La2 N2 Pd1 (I4/m); ML-DFT-r2SCAN (remark: without LO-TO splitting); highest-frequency Γ mode without LO–TO splitting: 519 cm-1
F2 Fe1 O6 Sc1 Sr4 (R3m); ML-r2SCAN+U (remark: without LO-TO splitting); highest-frequency Γ mode without LO–TO splitting: 669 cm-1
Cu1 Fe1 Ga1 Se3 (Cm); ML-DFT-r2SCAN (remark: without LO-TO splitting); highest-frequency Γ mode without LO–TO splitting: 262 cm-1
C5 Hf4 Mo1 (C222); ML-DFT-r2SCAN (remark: without LO-TO splitting); highest-frequency Γ mode without LO–TO splitting: 722 cm-1
As2 Cl10 Fe2 H2 Sn1 (C2/m); ML-r2SCAN+U (remark: without LO-TO splitting); highest-frequency Γ mode without LO–TO splitting: 2177 cm-1
AlTa3N6 (Pna21); ML-DFT-r2SCAN (remark: without LO-TO splitting); highest-frequency Γ mode without LO–TO splitting: 909 cm-1
MgGa2Te4 (I-4); ML-r2SCAN+rVV10 (remark: without LO-TO splitting); highest-frequency Γ mode without LO–TO splitting: 258 cm-1
Na2Si(PO4)2 (P-3); ML-DFT-r2SCAN (remark: without LO-TO splitting); highest-frequency Γ mode without LO–TO splitting: 1246 cm-1